Cr₃Ga/SiGe(110); ML-r2SCAN; specific interface energy γ_i 1.31 J/m²
hexagonal YTaPd₆ (P6₃/mmc), neutral palladium vacancy (VPd), Pd-rich conditions; ML-r2SCAN; formation enthalpy 2.01 eV
1L MoS₂ in contact with Sb(011̄2); ML-r2SCAN+rVV10; unrelaxed work of adhesion 0.36 J/m²
orthorhombic MgTi₈MnSO₂₀ (Amm2); ML-r2SCAN+U and HSE06; high-frequency relative permittivity 4.80
YSb on AlN(000-1); ML-r2SCAN with HSE06 band edges (remark: this method failed a lab check); n-SBH 2.40 eV
Sb4Te3S3 (Pmc21); ML-G0W0 with spin-orbit coupling; estimated E_g 0.73 eV
amorphous Al53Si30Hf17 oxide; ML-r2SCAN+rVV10 (remark: a learned potential made the glass); mass density (ρ) 4.10 g cm⁻³
orthorhombic LaCoGe₂ (Cmmm), (331) face; ML-RPBE; H adsorption energy (RPBE) -0.35 eV
Na4C4As (R-3m), (10-14) surface; ML-r2SCAN; E_surf 0.33 J/m²
tetragonal Ga₃AlP₄ (I4̄2m), platinum-on-gallium substitution (PtGa); an ML model of the study of a defect (r2SCAN, against HSE06's band edges) (remark: further charges may be stable); formation energy of the defect with the Fermi level at mid-gap, under growth conditions that favour it 2.54 eV
GaN(0001)A (P6₃mc) with a NiGe(001) (Pnma) overlayer, lattice match 3; ML-r2SCAN+rVV10 with HSE06 band edges (remark: this method failed a lab check); n-SBH 1.11 eV
cubic Pr₃AlN (Pm3̄m), (100) face; an ML model of the study of adsorption in HSE06+D4 (starting from r2SCAN's structures); N adsorption energy (HSE06+D4) -2.11 eV
a-(Ta₂O₅)₀.₃₄₂(ZrO₂)₀.₂₄₂(TiO₂)₀.₂₄₂(WO₃)₀.₁₇₄; ML-r2SCAN with HSE06's shift (remark: a learned potential made the glass; this method failed a lab check); estimated Tauc-plot optical bandgap 4.25 eV
W/4H-SiC(0001̄); ML-r2SCAN; specific interface energy γ_i 2.49 J/m²
amorphous Au59Si34Ga7 oxide; ML-r2SCAN (remark: a learned potential made the glass); total dielectric constant (electronic + ionic) 9.5
a-(Al₂O₃)₀.₈₀₂(TiO₂)₀.₁₉₈; an ML model of a learned potential; mass density (ρ) 3.08 g cm⁻³
BN(0001) (P6₃/mmc)/LaNbO₄(110) (C2/c) stack; ML-r2SCAN+rVV10 with HSE06 band edges; valence band step from LaNbO₄ to BN -0.66 eV
monoclinic C₁₀S₂Cl₆ (Pc); ML-r2SCAN+rVV10; m_e* 3.2 m0
Pd(001) in contact with WSi-terminated W5Si3-type W₅Si₃(110); ML-r2SCAN+rVV10 (remark: this method failed a lab check); interfacial cleavage energy 5.04 J/m²
Ag₅₉Ga₁₆As₂₅ metallic glass; ML-r2SCAN (remark: a learned potential made the glass); total dielectric constant (electronic + ionic) 21.3
a-Ti₉Te₅₄Se₃₇; ML-r2SCAN+rVV10 (remark: a learned potential made the glass); mass density (ρ) 5.15 g cm⁻³
rhombohedral Ag₃Cr₃IrO₈ (R3̄m); ML-r2SCAN+U; m_e* 1.85 m0
orthorhombic MnZr (Cmcm), (150) face; ML-PBEsol; work function Φ 3.71 eV
triclinic LaTiNbO₆ (P1); ML-r2SCAN; m_e* 6.3 m0